ML estimates for real and hypothetical materials:

[an ML model of the study of a defect (r2SCAN, against HSE06's band edges)] Al6MgO10 (Cm), H_i (remark: further charges may be stable): defect's formation energy in mid-gap, under the growth that favours it = 1.08 eV
[ML-r²SCAN] Ir8Mo3CoU3Np (P4/mmm), v_Mo⁰, molybdenum-rich environment: formation energy = 1.81 eV
[an ML model of the study of adsorption in HSE06 (starting from r2SCAN's structures)] LuCu2In (Fm-3m), (110) surface: adsorption energy of COOH by HSE06 = -2.10 eV
[ML-PBE0] HfO2 (P21/c), Nb_Hf (remark: further charges may be stable): transition level above valence band (+1/0) = 3.87 eV
[an ML model of a dielectric-dependent hybrid + spin-orbit coupling] β-Al0.25In0.25Ga1.5O3/β-Al1.25In0.5Ga0.25O3 on β-Al1.25Ga0.75O3(001) (remark: this method failed a lab check): electron barrier from the first layer into the second = 0.40 eV
[ML-HSE] PtSiSb (Pbca), (0 2 1) face, from the bulk band edges: ionization potential = 4.89 eV
[ML-r2SCAN with HSE06 band edges] HfZnTi2O7 (C2), La on Ti's site, in the growth that favours it most (remark: further charges may be stable): formation energy with Fermi level in mid gap = 1.90 eV
[ML-r2SCAN+U] ZrMn2Ba3O9 (P63/mmc), at T = 300 K: isotopically pure lattice thermal conductivity = 6.3 W/(m K)
[ML-r²SCAN] BiSi (P6/mmm), (0001) face: surface energy = 0.11 J/m²
[ML-r2SCAN+rVV10 with HSE06 band edges] cubic KBr(100) on top of cubic C(110), lattice match 2: valence offset (film less substrate) = 0.09 eV
[ML-r²SCAN] HfGa2/InGaAs2(001) interface: interface energy = 0.68 J/m²
[ML-r²SCAN] Ga3Mn4Zr2N3 (C2/c): plasma frequency = 1.78 eV
[ML-HSE] Sn3LaLiO8 (P63mc): predicted band gap = 4.19 eV
[ML-PBEsol + spin-orbit coupling] W5O2 (I4/mmm): resistivity at 300 K = 28.1 μΩ cm
[ML-r2SCAN+rVV10] Nb(110)/Y2O3(110) stack (remark: this method failed a lab check): work of separation = 1.57 J/m²
[ML-HSE] Cu3Re2Ir3W2O20 (P21): predicted band gap = 0.87 eV